hexagonal ZrB2(10-11) contact to chalcopyrite AgGaTe2(101)
functional: ML-r2SCAN+rVV10 with HSE06 band edges
remark: this method failed a lab check
electron barrier height: 0.49 eV

Fm-3m ScS(100) on Ia-3 Lu2O3(110)
functional: ML-r2SCAN+rVV10 with HSE06 band edges
remark: this method failed a lab check
electron barrier height: 1.08 eV

hexagonal LaGa2(10-12) contact to ferroelectric orthorhombic ZrO2(100)
functional: ML-r2SCAN+rVV10 with HSE06 band edges
remark: this method failed a lab check
electron barrier height: 0.95 eV

tetragonal Mo5Si3(100) contact to cubic ZnGa2O4(100)
functional: ML-r2SCAN+rVV10 with HSE06 band edges
remark: this method failed a lab check
electron barrier height: 0.64 eV

P63/mmc Zr3Al3C5(0001) on P21/c BaO2H2(10-1)
functional: ML-r2SCAN+rVV10 with HSE06 band edges
remark: this method failed a lab check
electron barrier height: 1.46 eV

Pnma Ni2Si(101) on P63mc AlN(11-20), fit 3
functional: ML-r2SCAN+rVV10 with HSE06 band edges
remark: this method failed a lab check
electron barrier height: 2.89 eV

tetragonal Ta2B(001) contact to zircon-type HfSiO4(101)
functional: ML-r2SCAN+rVV10 with HSE06 band edges
remark: this method failed a lab check
electron barrier height: 2.70 eV

fcc Pt(100) contact to α-GaGeTe(0001)
functional: ML-r2SCAN+rVV10 with HSE06 band edges
remark: this method failed a lab check
electron barrier height: 0.56 eV

tetragonal MnIr(110) contact to tetragonal SrHCl(001)
functional: ML-r2SCAN+rVV10 with HSE06 band edges
remark: this method failed a lab check
electron barrier height: 2.06 eV

tetragonal Ta4N5(100) contact to cubic ZnS(100)
functional: ML-r2SCAN+rVV10 with HSE06 band edges
remark: this method failed a lab check
electron barrier height: 1.27 eV

tetragonal TiAl3(001) contact to cubic BaS(100)
functional: ML-r2SCAN+rVV10 with HSE06 band edges
remark: this method failed a lab check
electron barrier height: 0.28 eV

C49 ZrSi2(010) contact to orthorhombic Ag2O3(010)
functional: ML-r2SCAN+rVV10 with HSE06 band edges
remark: this method failed a lab check
electron barrier height: 0.23 eV

cubic LaTe(100) contact to trigonal BaMg2P2(0001)
functional: ML-r2SCAN+rVV10 with HSE06 band edges
remark: this method failed a lab check
electron barrier height: 0.15 eV

cubic HfRu(110) contact to orthorhombic CaTiO3(010), coincidence cell 4
functional: ML-r2SCAN+rVV10 with HSE06 band edges
remark: this method failed a lab check
electron barrier height: 0.29 eV

R-3m HgIn(01-12) on F-43m BAs(110)
functional: ML-r2SCAN+rVV10 with HSE06 band edges
remark: this method failed a lab check
electron barrier height: 1.53 eV

cubic RhSi(100) contact to rhombohedral RbDyS2(0001)
functional: ML-r2SCAN+rVV10 with HSE06 band edges
remark: this method failed a lab check; 4f levels left out
electron barrier height: 2.89 eV

Cmcm BaPd(010) on P42/nmc ZrO2(101), fit 2
functional: ML-r2SCAN+rVV10 with HSE06 band edges
remark: this method failed a lab check
electron barrier height: 0.68 eV

fcc Co(111) contact to cubic SrO(100), coincidence cell 2
functional: ML-r2SCAN+rVV10 with HSE06 band edges
remark: this method failed a lab check
electron barrier height: 2.18 eV

tetragonal TiH2(101) contact to tetragonal SmSF(001)
functional: ML-r2SCAN+rVV10 with HSE06 band edges
remark: this method failed a lab check; 4f levels left out
electron barrier height: -0.27 eV

orthorhombic TiGe2(010) contact to hexagonal CdSe(10-10)
functional: ML-r2SCAN+rVV10 with HSE06 band edges
remark: this method failed a lab check
electron barrier height: 0.06 eV

bcc Mo(111) contact to orthorhombic La2TiO5(001), coincidence cell 2
functional: ML-r2SCAN+rVV10 with HSE06 band edges
remark: this method failed a lab check
electron barrier height: 1.06 eV

P63/mmc Ta4AlC3(0001) on Pm-3m BaSnO3(100)
functional: ML-r2SCAN+rVV10 with HSE06 band edges
remark: this method failed a lab check
electron barrier height: -0.71 eV

fcc Cu(100) contact to trigonal CaCd2P2(0001)
functional: ML-r2SCAN+rVV10 with HSE06 band edges
remark: this method failed a lab check
electron barrier height: 0.82 eV

L12 HfIr3(111) contact to tetragonal Ba4Sb2O(001)
functional: ML-r2SCAN+rVV10 with HSE06 band edges
remark: this method failed a lab check
electron barrier height: 0.02 eV

WC-type ZrTe(11-20) contact to monoclinic NdCuS2(001)
functional: ML-r2SCAN+rVV10 with HSE06 band edges
remark: this method failed a lab check; 4f levels left out
electron barrier height: 0.61 eV

Pm-3m FeCo(110) on P63/mmc LaSeF(10-10)
functional: ML-r2SCAN+rVV10 with HSE06 band edges
remark: this method failed a lab check
electron barrier height: 0.66 eV

cubic Fe(100) contact to monoclinic Ca3V2O8(100)
functional: ML-r2SCAN+rVV10 with HSE06 band edges
remark: this method failed a lab check
electron barrier height: 0.72 eV

cubic LaZn(110) contact to tetragonal HfO2(001)
functional: ML-r2SCAN+rVV10 with HSE06 band edges
remark: this method failed a lab check
electron barrier height: 1.33 eV

Fm-3m TaC(100) on P-3m1 CaCd2P2(10-11)
functional: ML-r2SCAN+rVV10 with HSE06 band edges
remark: this method failed a lab check
electron barrier height: 0.69 eV

P63/mcm Nb5N6(10-10) on Fd-3m MgSc2S4(100)
functional: ML-r2SCAN+rVV10 with HSE06 band edges
remark: this method failed a lab check
electron barrier height: 0.32 eV

cubic Nb3Sn(100) contact to tetragonal CaMoO4(001)
functional: ML-r2SCAN+rVV10 with HSE06 band edges
remark: this method failed a lab check
electron barrier height: 0.48 eV

Pmmn CuTe(001) on P63mc AlN(11-20)
functional: ML-r2SCAN+rVV10 with HSE06 band edges
remark: this method failed a lab check
electron barrier height: 3.79 eV